ML-r2SCAN gives a neutral vacant Ru site in Li₇N₇Ru₄Zn₆ (P2₁/c, monoclinic) (Ru-rich) a formation enthalpy of 1.42 eV.
ML-r2SCAN predicts that a neutral vacant F site in F₇SrTa (P1̄, triclinic) (F-rich) has a formation enthalpy of 5.71 eV.
ML-r2SCAN predicts that a neutral vacant Ta site in B₂Mo₂Ta (P4/mbm, tetragonal) (Ta-rich) has a formation enthalpy of 2.29 eV.
ML-r2SCAN gives a neutral vacant Fe site in Fe₃Ga₄V₉ (Pm, monoclinic) (Fe-rich) a formation enthalpy of 1.68 eV.
ML-r²SCAN+rVV10 predicts that a neutral Li vacancy in LiAl3V2S8 (Imm2) (Li-rich) has a formation enthalpy of 2.76 eV.
ML-r2SCAN predicts that a neutral Ti vacancy in Ti2Mn3Fe (R-3m) (Ti-rich) has a formation enthalpy of 3.78 eV.
ML-r2SCAN predicts that a neutral vacant N site in AcBN (Cmcm, orthorhombic) (N-rich) has a formation enthalpy of 3.12 eV.
ML-r2SCAN predicts that a neutral vacant Rh site in As₁₃Rh₄Sr₃ (Pm3̄n, cubic) (Rh-rich) has a formation enthalpy of 2.69 eV.
ML-r²SCAN+rVV10 predicts that a neutral vacant S site in BaS₂Tl₂ (R3̄m, rhombohedral) (S-rich) has a formation enthalpy of 3.64 eV.
ML-r²SCAN+rVV10 gives a neutral vacant S site in Cs₂P₂S₇Y (Pma2, orthorhombic) (S-rich) a formation enthalpy of 1.20 eV.
ML-r2SCAN gives a neutral N vacancy in Ca3ScN3 (P63/m) (N-rich) a formation enthalpy of 3.01 eV.
ML-r2SCAN gives a neutral vacant K site in K₂O₉PbSi₃ (P6₃/m, hexagonal) (K-rich) a formation enthalpy of 5.57 eV.
ML-r2SCAN gives a neutral vacant S site in S₅Sc₂Ti (C2/m, monoclinic) (S-rich) a formation enthalpy of 2.40 eV.
ML-r²SCAN+rVV10 predicts that a neutral vacant O site in O₇RuY₂ (P1̄, triclinic) (O-rich) has a formation enthalpy of 0.59 eV.
ML-r²SCAN+U gives a neutral vacant O site in As₃CaFe₃O₁₃ (P2₁/m, monoclinic) (O-rich) a formation enthalpy of 2.13 eV.
ML-r²SCAN+rVV10 predicts that a neutral vacant P site in AgGe₂H₅N₃O₄PS (P1̄, triclinic) (P-rich) has a formation enthalpy of 7.92 eV.
ML-r2SCAN gives a neutral O vacancy in ZnBeGe2O4 (I-4) (O-rich) a formation enthalpy of 4.67 eV.
ML-r²SCANh predicts that a neutral vacant N site in CrLi₃Mo₂N₄ (P1̄, triclinic) (N-rich) has a formation enthalpy of 2.59 eV.
ML-r2SCAN predicts that a neutral vacant Ho site in Ho₃LaS₆ (P2₁/m, monoclinic) (Ho-rich) has a formation enthalpy of 8.86 eV.
ML-r2SCAN predicts that a neutral vacant N site in CaN₂Ti (R3̄m, rhombohedral) (N-rich) has a formation enthalpy of 2.09 eV.
ML-r2SCAN predicts that a neutral vacant N site in Ca₄MnN₈Ta₃ (R3̄m, rhombohedral) (N-rich) has a formation enthalpy of 2.47 eV.
ML-r2SCAN gives a neutral Sb vacancy in Os5SbP (P4/mmm) (Sb-rich) a formation enthalpy of 1.90 eV.
ML-r²SCAN+rVV10 gives a neutral vacant Sb site in B₃Fe₁₂S₃Sb₇ (Ima2, orthorhombic) (Sb-rich) a formation enthalpy of 1.62 eV.
ML-r²SCAN+U predicts that a neutral vacant Mo site in B₃Mo₂O₉Sc (P3̄c1, trigonal) (Mo-rich) has a formation enthalpy of 3.96 eV.
ML-r2SCAN gives a neutral vacant Rh site in AuRh₇Sc (P1̄, triclinic) (Rh-rich) a formation enthalpy of 1.18 eV.
ML-r2SCAN predicts that a neutral Ni vacancy in Ca5Ni2Sb (I4/mcm) (Ni-rich) has a formation enthalpy of 0.42 eV.
ML-r2SCAN predicts that a neutral vacant Zr site in WZr (Fd3̄m, cubic) (Zr-rich) has a formation enthalpy of 2.65 eV.
ML-r²SCAN+rVV10 predicts that a neutral vacant S site in HfS₆Zr₂ (P3̄1m, trigonal) (S-rich) has a formation enthalpy of 3.78 eV.
ML-r2SCAN gives a neutral vacant Pt site in MoPt₂Si₃ (Pmc2₁, orthorhombic) (Pt-rich) a formation enthalpy of 2.38 eV.
ML-r2SCAN gives a neutral vacant Li site in KLiWO₄·H₂O (Pbca, orthorhombic) (Li-rich) a formation enthalpy of 6.13 eV.
ML-r2SCAN predicts that a neutral vacant N site in N₂SiTa₃ (P6₃/mmc, hexagonal) (N-rich) has a formation enthalpy of 1.12 eV.
ML-r2SCAN predicts that a neutral vacant vanadium site in Li₂NbO₆V (R3, rhombohedral) (V-rich) has a formation enthalpy of 12.41 eV.